Calculated results with some random noise added

Crystal & Space group & System & Functional & Remark & Result \\
\hline
AlN & P63mc & In migration by the interstitial mechanism, wurtzite, charge +3 & approximate HSE06 & r2SCAN's barrier changed by +0.38 eV from the smaller supercell to the larger, so it may not be converged in the cell's size; In r2SCAN a form with the displaced host atom further from the guest, or the host further rearranged, lies up to 0.3 eV below the lowest compact form & energy barrier for diffusion (excluding formation) (within the (0 0 1) plane) 1.85 eV \\
zinc-blende GaAs & - & Sn on Ga's site next to a vacancy of Ga & approximate HSE06 & Sn_Ga–v_Ga can rearrange into a lower defect & (-1/-2) level measured from the valence band maximum 0.19 eV \\